Machine-learning estimates for materials that may not exist (not first-principles results):

[an ML model of a learned potential] a-Se0.68Sb0.16Ge0.13Ga0.03: density = 4.57 g/cm³
[ML-r2SCAN+rVV10] DySbO3 (space group Pnma), neutral O vacancy, O-rich: energy of formation = 4.41 eV
[an ML model of a dielectric-dependent hybrid with spin–orbit coupling] interface of LaGaO3 with BaHf0.25Zr0.75O3, (001) orientation, at the in-plane lattice constant of SrSnO3 (remark: this method failed a lab check): hole barrier from LaGaO3 into BaHf0.25Zr0.75O3 = 0.41 eV
[ML-r2SCAN] Mn8Ge2La3 (space group Pmmn, orthorhombic): estimated band gap E_g = 0.00 eV
[ML-r2SCAN] ZrRuRhPt (space group Pmmm): intraband plasma frequency = 5.97 eV
[ML-r2SCAN+rVV10] Hf(0001) on InTaO4(010) (wolframite structure) (remark: this method failed a lab check): work of separation W_sep = 3.33 J/m²
[ML-r2SCAN] VHfBiO6 (space group P2_12_12, orthorhombic), interchange of one Hf atom and one V atom, charge: 0: defect formation energy E_form of a closely spaced antisite pair = 1.75 eV
[ML-r2SCAN with HSE06's shift] a-Ta0.8La0.2O2.3 (remark: a learned potential made the glass; this method failed a lab check): estimated optical band gap (Tauc) = 4.77 eV
[ML-r2SCAN] TiAl/InGaAs2 (001) interface: interfacial energy γ = 0.28 J/m²
[ML-HSE06] Ga3Al12Mg3Sb17 (space group Pmn2_1, orthorhombic), tungsten incorporated on the antimony sublattice (WSb) (remark: further charges may be stable): charge-state transition level (0/1−) referenced to the VBM = 0.40 eV
[ML-HSE06] ordered Sr1.5Ca0.5Si(110) slab (space group Ibam, orthorhombic), from the bulk band edges: ionisation energy = 2.48 eV
[ML-r2SCAN] Ca2MgTeO6 (space group R-3), (0001) surface: γ_surf = 1.36 J/m²
[ML-r2SCAN+rVV10] Ta3Sn4HfS8 (space group P6_3/mmc, hexagonal): estimated band gap E_g = 0.00 eV
[ML-r2SCAN] MnLa6Sb2S14 (space group P3, trigonal): electron effective mass = 3.1 mₑ
[ML-r2SCAN] Cu2NiTi2(100) slab (space group I4/mmm, tetragonal): electron work function = 3.87 eV
[ML-r2SCAN+rVV10] interface between Al3Sc (111) and CaWO4 (112) (scheelite structure) (remark: this method failed a lab check): work of separation W_sep = 0.80 J/m²
[ML-r2SCAN+rVV10 with HSE06 band edges] Au (111) contact to BaSb2O6 (11-20) (remark: this method failed a lab check): n-type Schottky barrier height = 1.99 eV
[ML-r2SCAN] Ti3Au/GaAs (110) interface: interfacial energy γ = 0.16 J/m²
[ML-r2SCAN+rVV10] RhCaSb(101) slab (space group Pnma, orthorhombic): electron work function = 3.00 eV
[ML-r2SCAN+U] Sr2FeO5B (space group Pbam, orthorhombic): effective mass of holes = 2.05 mₑ
[ML-r2SCAN] Ba4PrCdGa4Cu2 (space group C2/m): intraband plasma frequency = 2.24 eV
[ML-r2SCAN] Zr7Ti2Au7 (space group Immm), (100) surface: electron work function = 4.03 eV
[ML-r2SCAN+rVV10 with HSE06 band edges] Ag(111) on CeO2(111) (fluorite structure): n-type Schottky barrier height = 0.84 eV
[ML-r2SCAN] amorphous SiO2/HfO2 with an oxide layer of 50% Gd and 50% V (remark: a learned potential made the glass; this method failed a lab check; the HfO2 is largely crystalline): threshold-voltage change (ΔV_TH) = -0.259 V
[ML-r2SCAN+rVV10] Pd9In4K5 (space group I4/mmm, tetragonal): estimated band gap E_g = 0.00 eV
[ML-r2SCAN] ZrMnAsP (space group P4/mmm, tetragonal): bulk modulus B_0 = 103 GPa
[ML-r2SCAN] OsRe gate electrode on a-HfO2, with 7 interfacial O atoms per nm² (remark: a learned potential made the glass; this method failed a lab check): effective work function = 5.18 eV
[ML-r2SCAN+U] NaTiO5P (space group P1, triclinic): bulk modulus B_0 = 92 GPa
[ML-HSE06] amorphous silicon scandium yttrium aluminum oxynitride (Sc/(Si+Sc+Y+Al) = 0.26, Y/(Si+Sc+Y+Al) = 0.12, Al/(Si+Sc+Y+Al) = 0.09, N/(N+O) = 0.23) (remark: a learned potential made the glass): estimated bandgap with tail states = 4.49 eV
[ML-r2SCAN+rVV10 with HSE06 band edges] 1L WSi2N4/IrTe2 interface (remark: this method failed a lab check): n-type Schottky barrier height = 1.99 eV
[ML-r2SCAN and HSE06] wurtz-stannite MnCu2SiSe4: ε(0) = 8.8
[ML-r2SCAN+rVV10, averaged at 300 K] C10H24N2O2 (space group P2_1, monoclinic): average hole effective mass = 10.5 mₑ